ML-r2SCAN predicts that Ca2PbZrO6 (No. 14) has an ionic permittivity of 21.

ML-r2SCAN gives CaGa2Gd2O7 (No. 122) an ionic permittivity of 20.

ML-r2SCAN gives sodium nitrate (No. 161) an ionic permittivity of 2.3.

ML-r2SCAN and r2SCAN+rVV10 gives BaSrMgP2 (No. 36) an ionic permittivity of 7.

ML-r2SCAN predicts that Zn4Ta6N12Se (No. 217) has an ionic permittivity of 9.

ML-r2SCAN and r2SCAN+rVV10 gives NaSnAs (No. 186) an ionic permittivity of 4.1.

ML-r2SCAN and r2SCAN+rVV10 predicts that CuNaCOCl4 (P-1) has an ionic permittivity of 2.2.

ML-r2SCAN predicts that K2CaThF8 (I-4m2) has an ionic permittivity of 6.